Surrogate-model predictions

compound; method; remark; result
P2₁3 RhSi(100)/Fm-3m Au(100) junction; ML-predicted r²SCAN+rVV10; -; work of separation (WoS) 2.44 J/m^2
P-3m1 SnS2(0001) on R-3 SbI3(0001); ML-predicted r²SCAN+rVV10; -; work of separation (WoS) 0.2 J/m^2
P4/nmm AgLaOS(001)/C2/c Ta₂O₅(100) junction; ML-predicted r²SCAN+rVV10; -; work of separation (WoS) 0.79 J/m^2
Pn-3m Cu₂O(110)/P4₂/mnm GeO₂(110) junction; ML-predicted r²SCAN+rVV10; -; work of separation (WoS) 1.03 J/m^2
Fm-3m Rh2P(100) on P-62m SrP(10-10); ML-predicted r²SCAN+rVV10; this method failed a lab check: work of separation; work of separation (WoS) 3.09 J/m^2
Pm-3n Nb₃Pt(100)/Pnma MoGe₂(001) junction; ML-predicted r²SCAN+rVV10; -; work of separation (WoS) 3.89 J/m^2
NiAl(110) on top of B-terminated MoB₂(0001); ML-predicted r²SCAN+rVV10; this method has passed no lab check, and failed one on pairs that react; interfacial cleavage energy 3.29 J/m^2
Sc(0001) on top of ZrC(110); ML-predicted r²SCAN+rVV10; this method has passed no lab check, and failed one on pairs that react; interfacial cleavage energy 4.24 J/m^2
P6₃/mmc Cd(0001)/P-3m1 BaMg₂As₂(10-11) junction; ML-predicted r²SCAN+rVV10; this method failed a lab check: work of separation; work of separation (WoS) 0.69 J/m^2
P-6m2 WC(10-10) on P21/c As2S3(010); ML-predicted r²SCAN+rVV10; this method failed a lab check: work of separation; work of separation (WoS) 0.7 J/m^2
Pm-3m Ti₃InN(111)/P6₃/mmc Ru(0001) junction; ML-predicted r²SCAN+rVV10; -; work of separation (WoS) 4.98 J/m^2
P3121 IrGe4(0001) on P63/mmc Ti2AlC(0001); ML-predicted r²SCAN+rVV10; -; work of separation (WoS) 4.28 J/m^2
P6/mmm CoSn(10-10)/P6₃/mmc Er(0001) junction; ML-predicted r²SCAN+rVV10; -; work of separation (WoS) 3.37 J/m^2
P6/mmm AlB₂(0001)/P6₃/mmc Er(0001) junction; ML-predicted r²SCAN+rVV10; -; work of separation (WoS) 4.39 J/m^2
I-42d ZnSiAs₂(100)/I-4 ZnGa₂Se₄(001) junction; ML-predicted r²SCAN+rVV10; -; work of separation (WoS) 1.02 J/m^2
Pm-3m ZrIr3(100) on C2/m TiO(20-1); ML-predicted r²SCAN+rVV10; -; work of separation (WoS) 4.26 J/m^2
Cu(001) on MoSi-ended Mo3Si(001) (A15 structure); ML-predicted r²SCAN+rVV10; this method has passed no lab check, and failed one on pairs that react; interfacial cleavage energy 3.4 J/m^2
Ir(001) on GeO2(0001) (quartz structure); ML-predicted r²SCAN+rVV10; this method failed a lab check: a work of adhesion's change between two substrates; interfacial cleavage energy 0.52 J/m^2
P6₃/mmc Re(0001)/F-43m InP(110) junction; ML-predicted r²SCAN+rVV10; this method failed a lab check: work of separation; work of separation (WoS) 2.67 J/m^2
P4₂/mnm Ti₂N(210)/Pmc2₁ InGaN₂(100) [wurtzite (11-20)] junction; ML-predicted r²SCAN+rVV10; this method failed a lab check: work of separation; work of separation (WoS) 3.4 J/m^2
P4₂/mnm MgF₂(100)/F-43m AlAs(110) junction; ML-predicted r²SCAN+rVV10; -; work of separation (WoS) 0.6 J/m^2
Pm-3m RbCaF₃(110)/Pnma CaZrO₃(100) junction; ML-predicted r²SCAN+rVV10; -; work of separation (WoS) 1.18 J/m^2
Y(0001) on top of N-terminated Ti₃AlN(001); ML-predicted r²SCAN+rVV10; this method has passed no lab check, and failed one on pairs that react; interfacial cleavage energy 2.51 J/m^2
I4/mmm NbGa₃(112)/Im-3m Nb(110) junction; ML-predicted r²SCAN+rVV10; -; work of separation (WoS) 3.81 J/m^2
Pm-3m TiIr₃(111)/Cmc2₁ Si₂N₂O(110) junction; ML-predicted r²SCAN+rVV10; this method failed a lab check: work of separation; work of separation (WoS) 2.76 J/m^2
I4₁/amd ScPO₄(110)/Cmce KO(111) junction; ML-predicted r²SCAN+rVV10; -; work of separation (WoS) 0.44 J/m^2
I4/mmm Sr₄P₂O(110)/P4/mmm K₂PtCl₄(100) junction; ML-predicted r²SCAN+rVV10; -; work of separation (WoS) 0.65 J/m^2
Bi(0001) on top of Ti-terminated Ti₂SC(0001); ML-predicted r²SCAN+rVV10; this method has passed no lab check, and failed one on pairs that react; interfacial cleavage energy 1.87 J/m^2
Im-3m Mo(110) on P4/mmm TaRu(101); ML-predicted r²SCAN+rVV10; -; work of separation (WoS) 5.67 J/m^2
Ir(111) on LaGaO3(120) (orthorhombic perovskite structure); ML-predicted r²SCAN+rVV10; this method failed a lab check: a work of adhesion's change between two substrates; interfacial cleavage energy 1.57 J/m^2
Fm-3m VN(100)/R3m BaTiO₃(11-20) junction; ML-predicted r²SCAN+rVV10; this method failed a lab check: work of separation; work of separation (WoS) 1.08 J/m^2
P6₃/mmc NbSe₂(0001)/P2₁/c Sr₂B₂O₅(100) junction; ML-predicted r²SCAN+rVV10; this method failed a lab check: work of separation; work of separation (WoS) 0.44 J/m^2